Predictions of a model fitted to DFT for possibly hypothetical materials (not first-principles results):

| Crystal | Symmetry | System | Functional | Result |
|---|---|---|---|---|
| CrAsS | P213 | (110) surface | an ML model of the study of adsorption in HSE06 (starting from r²SCAN+rVV10's structures) | E<sub>ads</sub> of CO (HSE06) -1.04 eV |
| Ta<sub>5</sub>W<sub>4</sub> | #139 | (001) surface plane | an ML model of the study of adsorption in HSE06 (starting from r²SCAN's structures) | hybrid-DFT (HSE06) adsorption energy for *N -2.91 eV |
| Se<sub>4</sub>Tl<sub>3</sub>V | #217 | (110) surface plane | an ML model of the study of adsorption in HSE06 (starting from r²SCAN+rVV10's structures) | hybrid-DFT (HSE06) adsorption energy for *H 0.97 eV |
| Co<sub>5</sub>InZn<sub>5</sub> | #187 | (0001) surface plane | an ML model of the study of adsorption in HSE06+D4 (starting from r²SCAN's structures) | ΔE_F* (HSE06+D4) -0.78 eV |